Estimates, from a fitted model

Columns: ML-estimated index of refraction; ML-estimated bandgap [eV]
TlHoO2 = 2.3 2.66
Cs2Sn0.98In0.02I5.97 = 2.1 1.27
CuSn2O5 = 2.1 2.54
Li2Ni2(SO4)3 (P213) = 1.6 4.55
Cs4CeBa5Cr6O27 = 1.9 2.21
BaLa4O7 = 2.0 5.04
Rb2Mn2Cr3O12 = 2.1 1.16
AgAlH2CO5 = 1.7 4.59
CoRe4O15 = 2.0 2.77
RbNa2B6IS10 = 2.0 3.18
Cs2Mn2Se3O12 = 1.7 2.97
YZnPF10 = 1.4 8.91
ErAl2IO4 (P4/mmm) = 2.0 4.67
NaBGe3O8 = 1.7 5.15
AlI (aluminium monoiodide) = 2.5 2.21
Sr5.7Ca0.3HfO8 = 1.9 5.15
CsTi3GaO8 = 2.1 3.35
CFeH2NaO5 = 1.7 2.67
CH4CoCl3 = 1.7 3.72
Zr2Se4F2O11 = 1.8 4.97
KSr2Si3HO9 = 1.6 6.83
BeSb = 4.4 0.67
NaCr(CO3)2 = 1.8 3.40
Cs2BiN5O15 (P3_221) = 1.7 3.59